1. Nb5Si3 on an AlGaAs2 (001) substrate: ML-r²SCAN interfacial energy 1.18 J/m^2
2. LiCa2GaAsS2 in P4212, (210) surface: ML-r²SCAN γ_surf 0.62 J/m^2